Surrogate-model predictions

Q: What does estimated HSE06 give for a K atom occupying a Hf site next to substitutional La on the Hf sublattice in HfO2 (Pca21)?
A: The association energy for K_Hf(-1) + La_Hf(-1) → K_Hf–La_Hf(-2) is 0.14 eV.

Task: estimate the ML-HSE06 result for Ca on Al's site next to S on O's site in α-Al2O3 (R-3c).
Answer: association energy for Ca_Al(+1) + S_O(+4) → Ca_Al–S_O(+5) 2.97 eV

Q: What does ML-estimated HSE06 give for P on Si's site next to Zn on Si's site in 3C-SiC (remark: shallow levels aren't counted)?
A: The transition level below conduction band (0/-1) is 1.52 eV.